Estimated by a model fitted to DFT

Ag(110)/Ni3Se2(01-12) junction by estimated r2SCAN+rVV10 -> work of separation 1.14 J/m²
Sb(0001) on Al-ended LiAlO2(101) (γ-LiAlO2 structure) by estimated r2SCAN+rVV10 (remark: this method failed a lab check: a work of adhesion's change between two substrates) -> work of separation 0.37 J/m²
BeSe(111)A/CaCrO4(100) junction by estimated r2SCAN+rVV10 -> work of separation 1.09 J/m²
I-4 ZnIn2Se4(001) on I4/mmm Ba3In2O6(001) by estimated r2SCAN+rVV10 -> work of separation 0.92 J/m²
YB4(001)/ZrN(100) junction by estimated r2SCAN+rVV10 -> work of separation 2.51 J/m²
P3121 Te(10-10) on I-42d ZnGeP2(110) by estimated r2SCAN+rVV10 -> work of separation 0.55 J/m²
HfH2(101)/BaSnO3(110) junction by estimated r2SCAN+rVV10 (remark: this method failed a lab check: work of separation) -> work of separation 2.72 J/m²
Pb(001)/Mo-terminated Mo3Si(110) (A15 structure) by estimated r2SCAN+rVV10 (remark: this method has passed no lab check, and failed one on pairs that react) -> work of separation 2.57 J/m²
P-6m2 WN(10-10) on Pm-3m SrMg(100) by estimated r2SCAN+rVV10 -> work of separation 2.22 J/m²
Cmcm Zr3AlN(010) on C2/m Nb2Se(100) by estimated r2SCAN+rVV10 -> work of separation 3.31 J/m²
ThP(100)/NbGa3(001) junction by estimated r2SCAN+rVV10 -> work of separation 2.14 J/m²
Ho(10-10)/Zr2N2S(0001) junction by estimated r2SCAN+rVV10 (remark: this method failed a lab check: work of separation) -> work of separation 3.02 J/m²
Fm-3m HfN(100) on Pm-3m ThTe(100) by estimated r2SCAN+rVV10 -> work of separation 2.43 J/m²
RuS2(100)/AlAs(110) junction by estimated r2SCAN+rVV10 -> work of separation 1.17 J/m²
Cu3Au(111)/TiAl-terminated Ti3AlC(111) (antiperovskite structure) by estimated r2SCAN+rVV10 (remark: this method has passed no lab check, and failed one on pairs that react) -> work of separation 3.59 J/m²
Yb(111)/Si2N2O(100) junction by estimated r2SCAN+rVV10 (remark: this method failed a lab check: work of separation) -> work of separation 3.52 J/m²